Machine-learning estimates, not calculations

Within estimated r2SCAN+rVV10, the La (001)/Si2N2O (010) (sinoite type) interface (remark: this method failed its lab check) is found to have a work of separation of 2.66 J/m².
C2/m Sr2Ru3O10 (100)/R-3 ZnSnF6 (01-12) was studied in estimated r2SCAN+rVV10 (remark: this method failed a lab check: work of separation), where its work of separation equals 0.5 J/m².
Within estimated r2SCAN+rVV10, I4/mcm Mo5Ge3(100) on I41md NbP(103) is found to have a work of separation of 2.28 J/m².
Pa-3 MgTe2(110) on Fd-3m MgAl2O4(110) was studied in estimated r2SCAN+rVV10, where its work of separation equals 0.92 J/m².
Pm-3m YMg (110)/Fm-3m K2Se (111) was studied in estimated r2SCAN+rVV10 (remark: this method failed a lab check: work of separation), where its work of separation equals 0.41 J/m².
Within estimated r2SCAN+rVV10, the Pd (001)/LaInO3 (010) (orthorhombic perovskite type) interface (remark: this method failed a lab check: a work of adhesion's change between two substrates) is found to have a work of separation of 2.06 J/m².
Within estimated r2SCAN+rVV10, the RuAl (110)/Y2SiO5 (001) (X2 oxyorthosilicate type) interface (remark: this method failed a lab check: a work of adhesion's change between two substrates) is found to have a work of separation of 1.15 J/m².
Pm-3m TbHg (111)/P63mc Ru7B3 (10-10) was studied in estimated r2SCAN+rVV10, where its work of separation equals 4.06 J/m².
Within estimated r2SCAN+rVV10, I4/mcm Co2B (101)/Fm-3m PaAs (100) is found to have a work of separation of 3.67 J/m².
P21/c Pd7Se2(001) on Im-3m K(110) was studied in estimated r2SCAN+rVV10, where its work of separation equals 1.52 J/m².
Within estimated r2SCAN+rVV10, Fd-3m YNi2 (110)/Fm-3m Al (110) is found to have a work of separation of 3.98 J/m².
Within estimated r2SCAN+rVV10, Pnma Ni2Si(101) on P63/mmc PtSb(10-10) is found to have a work of separation of 2.06 J/m².
Pm-3m HfRu (100)/P21/c Co2Al9 (101) was studied in estimated r2SCAN+rVV10, where its work of separation equals 5 J/m².
Within estimated r2SCAN+rVV10, I4/mmm TiGa3 (112)/P-31m BaSb2O6 (10-12) (remark: this method failed a lab check: work of separation) is found to have a work of separation of 1.84 J/m².
Pm-3m ZrRu (110)/Fddd RuAl2 (001) was studied in estimated r2SCAN+rVV10 (remark: this method failed a lab check: work of separation), where its work of separation equals 3.84 J/m².
the Zr (0001)/Ga2O3 (100) (β-gallia structure) interface was studied in estimated r2SCAN+rVV10 (remark: this method failed a lab check: a work of adhesion's change between two substrates), where its work of separation equals 2.15 J/m².
P63/mmc Ta3AlC2(0001) on P-31c Ti3O(0001) was studied in estimated r2SCAN+rVV10, where its work of separation equals 5.64 J/m².
R-3m RbLaSe2 (10-14)/Cmc21 Si2N2O (010) was studied in estimated r2SCAN+rVV10, where its work of separation equals 1.81 J/m².
Within estimated r2SCAN+rVV10, Im-3m Nb(110) on Pm-3m ThRh3(110) is found to have a work of separation of 4.97 J/m².
Within estimated r2SCAN+rVV10, the Na (110)/Nb2C (0001) (anti-CdI2 type) interface (remark: this method has passed no lab check, and failed one on pairs that react) is found to have a work of separation of 1.41 J/m².
Pm-3m Ca3BiN(110) on F-43m GaAs(110) was studied in estimated r2SCAN+rVV10, where its work of separation equals 0.81 J/m².
P63/mmc Mg(10-11) on P63/mmc Mo2GaC(0001) was studied in estimated r2SCAN+rVV10, where its work of separation equals 3.05 J/m².
P21/c Ag2SiS3 (10-1)/R-3m Sr2NBr (0001) was studied in estimated r2SCAN+rVV10, where its work of separation equals 0.33 J/m².
Within estimated r2SCAN+rVV10, P4/mmm MnIr (101)/P3121 IrGe4 (0001) is found to have a work of separation of 3.02 J/m².
P-6m2 TaN(10-10) on Fd-3m ZrW2(100) was studied in estimated r2SCAN+rVV10, where its work of separation equals 3.44 J/m².
Within estimated r2SCAN+rVV10, I41/a CaMoO4 (001)/Pna21 CdP2 (010) is found to have a work of separation of 0.43 J/m².
Within estimated r2SCAN+rVV10, I4/mmm TaNi2 (001)/Cmcm TiSi2 (021) is found to have a work of separation of 4.16 J/m².
P-3m1 Nd2O2S (0001)/R-3m KErTe2 (10-11) was studied in estimated r2SCAN+rVV10, where its work of separation equals 0.39 J/m².
I4/mmm MoSi2 (101)/P4/nmm LaSF (001) was studied in estimated r2SCAN+rVV10 (remark: this method failed a lab check: work of separation), where its work of separation equals 0.94 J/m².
F-43m ScAuSn (110)/I41/amd TbVO4 (100) was studied in estimated r2SCAN+rVV10, where its work of separation equals 1.56 J/m².
Within estimated r2SCAN+rVV10, Fdd2 Ag2O3(010) on P-3m1 MgI2(0001) is found to have a work of separation of 0.4 J/m².
Within estimated r2SCAN+rVV10, P3121 Te (10-10)/I41/amd ZrSiO4 (110) is found to have a work of separation of 0.29 J/m².